ML estimates for real and hypothetical materials.

When CdK$_{2}$P$_{2}$Rb$_{4}$Te [R$\bar{3}$m] is calculated with ML-r2SCAN, the static relative permittivity is 9.
When interstitial H in AlN [P63mc] is calculated with an ML model of the study of a defect (r²SCAN, against HSE06's band edges) (remark: further charges may be stable), the E$_{f}$(defect) at E$_{F}$ = (E$_{V}$ + E$_{C}$)/2 for the most favorable chemical potentials is 2.5 eV.
We ran ML-RPBE on a Ge$_{5}$Sc$_{2}$(112) slab [Pmmn] and found that its ΔE_N (RPBE) is -0.3 eV.
We ran ML-r2SCAN on Al$_{3}$Cs$_{2}$F$_{12}$Na [R$\bar{3}$m] and found that its electron effective mass m* is 0.5 m_0.
We ran ML-r2SCAN on Ag1 Cd1 F6 Rh1 [P4_2nm, No. 102] and found that its electron effective mass m* is 1.8 m_0.
When La18Al3Ge2TeP10 [Pmmm] is calculated with ML-r²SCAN+rVV10, the formation energy is -1.4 eV/atom.
When the Ru–Ga exchange defect in Ga$_{2}$LaRu [Cmcm] (charge: 0) is calculated with ML-r2SCAN, the site-exchange energy for two neighboring atoms is 1.0 eV.
When a Te$_{19}$Y$_{10}$(130) slab [P4$_{2}$/n] is calculated with ML-RPBE, the ΔE_H (RPBE) is 0.2 eV.
We ran ML-r2SCAN on Al$_{14}$Ca$_{3}$La$_{3}$Sn$_{8}$ [Pmn2$_{1}$] and found that its ω$_{p}$ is 3.0 eV.
When CuRb$_{2}$Se$_{2}$Te$_{2}$V [C2/c] is calculated with ML-HSE06, the estimated bandgap is 1.5 eV.
We ran ML-r²SCAN+rVV10 on a film of Bi$_{2}$OS$_{2}$(001) [P4/nmm] on ZnTe(111)B [F$\bar{4}$3m], coincidence cell 2 (remark: this method failed a lab check) and found that its separation work is 0.5 J/m².
When H$_{26}$Mg$_{7}$Sr$_{6}$ [Immm] is calculated with ML-HSE06, the electronic dielectric constant is 3.9.
When the (001) surface of Mn2FeZn [P4mm] is calculated with ML-BEEF-vdW, on RPBE's structures, the BEEF-vdW-computed energy of adsorption for CO is -1.3 eV.
When a β-AlIn$_{x}$Ga$_{1-x}$O$_{3}$ (x = 0.5)/β-Al$_{1.25}$In$_{0.25}$Ga$_{0.5}$O$_{3}$ heterostructure, pseudomorphic on β-Al$_{0.5}$Ga$_{1.5}$O$_{3}$(001) is calculated with an ML model of a dielectric-dependent hybrid with spin–orbit coupling (remark: this method failed a lab check), the E$_{c}$(second layer) - E$_{c}$(first layer) is 0.6 eV.
We ran ML-r²SCAN on a learned potential's paths on magnesium vacancy hopping in Mg$_{3}$NW$_{3}$ [Fd$\bar{3}$m] (path: the easiest) and found that its diffusion energy barrier is 0.7 eV.
When In$_{3}$O$_{4}$P [P6$_{3}$] is calculated with ML-r2SCAN (remark: without LO-TO splitting), the highest phonon wavenumber at q = 0 (without LO–TO splitting) is 976 cm^-1.